The (001) facet of orthorhombic CuNi₂Sn in Pmmn, orthorhombic was studied in an ML model of the study of adsorption in HSE06 (starting from r²SCAN's structures), where its adsorption energy of O by HSE06 equals 0.95 eV. Lu3Sc3Be6N10 in R-3m was studied in ML-r2SCAN, where its electron effective mass equals 0.54 electron masses. Within ML-r2SCAN, Hf5Re in Cmmm is found to have an estimated band gap of 0.00 eV. The (100) surface of Fe5In4 in I4/mmm was studied in ML-r2SCAN, where its surface energy equals 1.00 J/m². Within ML-r²SCAN+rVV10 with HSE06 band edges, the cubic ScPd₃(100)/cubic PtP₂(110) interface (remark: this method failed a lab check) is found to have an electron barrier of 1.06 eV. Within ML-r²SCAN+rVV10 with HSE06 band edges, Fm-3m TiN(100) on I4/mmm Sr4As2O(001) (remark: this method failed a lab check) is found to have an electron barrier of 0.27 eV. The (10-13) facet of hexagonal InP in P6₃mc, hexagonal was studied in ML-r2SCAN, where its surface energy equals 0.83 J/m². tetragonal Ru₄TaSc₃ in I4/mmm, tetragonal was studied in ML-r2SCAN, where its bulk modulus equals 184 GPa. Within ML-r2SCAN, the Ta₃B₄–SiGe(110) interface is found to have an interface energy of 1.52 J/m². Within ML-r²SCAN+rVV10, (HfO₂)₀.₄₈₈(Al₂O₃)₀.₂₂(TiO₂)₀.₂₉₃ glass (remark: a learned potential made the glass) is found to have a density of 6.27 g/cm³. (ZnO)₀.₅₉(WO₃)₀.₂₃(SiO₂)₀.₁₈ glass was studied in ML-r²SCAN with HSE06's shift (remark: a learned potential made the glass; this method failed a lab check), where its estimated Tauc gap equals 4.17 eV. Ba16SiAs15 in I-43m was studied in ML-r²SCAN, quasi-harmonic to first order, where its mean linear thermal expansion at 300 K by r2SCAN equals 15.2 10⁻⁶/K. The (201) surface of Tl2Cd3ZnTe4(BTe3)2 in Pbam was studied in ML-r2SCAN, where its surface energy equals 0.18 J/m². Within ML-r2SCAN, cubic InY₄Se₃ in Pm-3m, cubic is found to have a bulk modulus of 73 GPa. Si₀.₇₂Ba₀.₁₅Zr₀.₁₃O₁.₃₆₈N₀.₃₂₁ glass was studied in ML-r²SCAN with HSE06's shift (remark: a learned potential made the glass; this method failed a lab check), where its estimated Tauc gap equals 4.61 eV. Within ML-r²SCAN+rVV10 with HSE06 band edges, an orthorhombic CaSc₂O₄(001)/rhombohedral CaCN₂(11-20) stack is found to have a valence offset (film less substrate) of -0.94 eV.